| crystal | theory | remark | electron barrier [eV] |
|---|---|---|---|
| rhodium silicide contact on zinc oxide (0001) | ML-r2SCAN with HSE06 band edges | this method failed a lab check | -0.55 |
| europium disilicide contact on In₂AsP (110) | ML-r2SCAN with HSE06 band edges | this method failed a lab check | -0.16 |
| divanadium hydride contact on SiGe (110) | ML-r2SCAN with HSE06 band edges | this method failed a lab check | 0.62 |
| dinickel germanide contact on 6H-SiC (0001) | ML-r2SCAN with HSE06 band edges | this method failed a lab check | 1.13 |
| YCu5 on BP(110) | ML-r2SCAN with HSE06 band edges | this method failed a lab check | 1.32 |
| Lu₅Si₃ contact on Ga₂AsSb (001) | ML-r2SCAN with HSE06 band edges | this method failed a lab check | -0.11 |
| Gd₃Si₅ contact on c-BN (110) | ML-r2SCAN with HSE06 band edges | this method failed a lab check; 4f levels left out | 2.57 |
| Mg₂La contact on O-terminated diamond (111) | ML-r2SCAN with HSE06 band edges | this method failed a lab check | 4.23 |
| chromium monoboride contact on aluminum nitride (000-1) | ML-r2SCAN with HSE06 band edges | this method failed a lab check | 2.34 |
| YRh₅ contact on AlGaN₂ (10-10) | ML-r2SCAN with HSE06 band edges | this method failed a lab check | 2.11 |
| ditungsten boride contact on germanium (111) | ML-r2SCAN with HSE06 band edges | this method failed a lab check | 0.58 |
| Pd₂Ga contact on H-terminated diamond (001) | ML-r2SCAN with HSE06 band edges | this method failed a lab check | 4.91 |
| YIr2 on diamond(001) | ML-r2SCAN with HSE06 band edges | this method failed a lab check | 4.11 |
| Zr₂Ga contact on Ga₂AsSb (110) | ML-r2SCAN with HSE06 band edges | this method failed a lab check | 0.02 |
| Hf₅Si₃ contact on silicon (001), with Sc segregation | ML-r2SCAN with HSE06 band edges | this method failed a lab check | 0.26 |
| HfIr₃ contact on O-terminated diamond (110) | ML-r2SCAN with HSE06 band edges | this method failed a lab check | 3.61 |
| YGe contact on cadmium telluride (001) | ML-r2SCAN with HSE06 band edges | this method failed a lab check | 0.18 |
| zirconium carbide contact on InAlP₂ (001) | ML-r2SCAN with HSE06 band edges | this method failed a lab check | 0.87 |
| TiOs contact on silicon (001) | ML-r2SCAN with HSE06 band edges | this method failed a lab check | 0.33 |
| palladium monosilicide contact on aluminum nitride (000-1) | ML-r2SCAN with HSE06 band edges | this method failed a lab check | 2.29 |
| HfRh₃ contact on aluminum phosphide (001) | ML-r2SCAN with HSE06 band edges | this method failed a lab check | 0.68 |
| YRh on InGaP2(001) | ML-r2SCAN with HSE06 band edges | this method failed a lab check | 0.54 |
| MgAu contact on aluminum nitride (000-1) | ML-r2SCAN with HSE06 band edges | this method failed a lab check | 2.46 |
| ZrNi2Ga on GaSb(001) | ML-r2SCAN with HSE06 band edges | this method failed a lab check | 0.26 |